ML estimates for known or invented materials (not simulated directly)

CuGa2RhS5 [Pm, no. 6] / ML-r2SCAN and r2SCAN+rVV10 / frequency of the highest polar LO mode: 426 cm^-1
Sc3ZnIn2Au3 [Cm, no. 8] / ML-DFT-r2SCAN / spectral extent of optical hyperbolicity: 0.100 eV
PdN2O6 [Pmna, no. 53] / ML-DFT-HSE06 / refractive index n: 1.76
AuMnLi2 [P2, no. 3] / ML-r2SCAN+rVV10 / D_calc: 7.32 g/cm³
amorphous WHfZrSiOx (W:Hf:Zr:Si = 34:25:22:19) / ML-r2SCAN with HSE06's shift (remark: a learned potential made the glass; this method failed a lab check) / refractive index at a wavelength of 633 nm: 1.901
K2Fe2WAu6 [P3m1] / ML-DFT-r2SCAN / elastic anisotropy (universal index): 2.39
CaZrP [I4/mmm, no. 139] / ML-r2SCAN+rVV10 / absorptive part of the interband relative permittivity at 3 eV: 8.7
Be2CdSi3Sb5N [Cc, no. 9] / ML-r2SCAN + SOC / spin splitting of the conduction band: 1.9 meV
BaMgSbH [P3m1, no. 156] / ML-r2SCAN+rVV10 shifted to the HSE06 gap / RI at 589 nm: 3.21
Th2Ir6BN [Fm-3m, no. 225] / ML-DFT-r2SCAN / reflectance at the dip minimum: 43.9 %
Rh(111)/PbWO4(101) (scheelite type) / ML-r2SCAN+rVV10 / interface distance d_int: 2.18 Å
Pr5Ho2Si5W [P4/mmm, no. 123] / ML-DFT-r2SCAN / light transmittance τv of a 10 nm layer: 26.3 %
NiReO4 [Imm2, no. 44] / ML-r2SCAN+U / κ_min: 1.26 W m-1 K-1
K2SnAs2 [Ibam, no. 72] / ML-r2SCAN+rVV10 and r2SCAN / IR intensity summed over all modes: 852 km/mol
Na5PaO5 [C2/m, no. 12] / ML-DFT-r2SCAN / largest phonon frequency in the Brillouin zone: 625 cm^-1
LiBSeS [Cc, no. 9], evaluated at temperature T = 300 K / ML-DFT-r2SCAN / lattice thermal conductivity of a polycrystal with 100 nm grains: 5.2 W m-1 K-1
LaAg4Mg2 [I4/mmm, no. 139] / ML-DFT-r2SCAN / bulk modulus (K): 73 GPa
U4Co4ScAl [P4/m] / ML-DFT-r2SCAN / modulus of the electron spin polarization P(EF): 8.9 %
BaCdU2O8 [C2/m, no. 12] / ML-DFT-HSE06 / predicted minimum direct energy gap: 3.89 eV
Cr(OH)Cl2 [C2/c, no. 15] / ML-r2SCAN+U / Debye temperature: 318 K
PbCoO2I [I4mm, no. 107] / ML-DFT-r2SCAN / me* in the ab plane: 5.9 m0
Fr2CdI4(10-1) surface [P21/m, no. 11], from the bulk band edges / ML-DFT-HSE06 / conduction band minimum below the vacuum level: 2.29 eV
YbHo2O4I [P4/mmm, no. 123], evaluated at temperature T = 300 K / ML-DFT-r2SCAN / phonon thermal conductivity (κph): 6.1 W m-1 K-1
MnCd11As24 [C222] / ML-r2SCAN+rVV10 / magnetic energy difference ΔE = E_other − EFM (lowest-energy other order): -1 meV per magnetic atom